Estimates for ideal, clean interfaces

Crystal; Theory; Remark; Work of separation W_sep [J m-2]
Ti(0001) on YGe3(001); estimated r²SCAN+rVV10; -; 3.45
NbRh3(110) on PrAlO3(11-20); estimated r²SCAN+rVV10; this method failed a lab check: work of separation; 2.42
PaIr3(111) on tetragonal MoO2(101); estimated r²SCAN+rVV10; -; 3.09
Fm-3m PmPo(100) on Fm-3m SrTe(100); estimated r²SCAN+rVV10; this method failed a lab check: work of separation; 0.89
P-31c Ti6O(10-10) on P63/mmc Ti2AlC(0001); estimated r²SCAN+rVV10; -; 3.75
Sn(110) on Sr(10-11); estimated r²SCAN+rVV10; -; 1.77
TmTl(110) on YIr2(100); estimated r²SCAN+rVV10; -; 3.16
I-42m Cu2CdSiTe4(001) on Pm-3m PbTiO3(100); estimated r²SCAN+rVV10; -; 0.57
Fd-3m LaNi2(111) on P63/mmc Cd(0001); estimated r²SCAN+rVV10; -; 1.67
Mo3Ge(110) on Cu15Si4(110); estimated r²SCAN+rVV10; -; 4.6
TaTe2(20-1) on Ni2Ge(100); estimated r²SCAN+rVV10; -; 1.09
NbRuSb(110) on CuInTe2(110); estimated r²SCAN+rVV10; -; 1.96
BP(110) on rhombohedral BaTiO3(11-20); estimated r²SCAN+rVV10; -; 1.58
Fd-3m MgSc2S4(100) on I41/amd TiO2(112); estimated r²SCAN+rVV10; -; 1.1
GaSb(110) on Na3P(0001); estimated r²SCAN+rVV10; -; 0.39
P63/mmc Ti2GaC(0001) on R-3c Al2O3(0001); estimated r²SCAN+rVV10; this method failed a lab check: work of separation; 2.01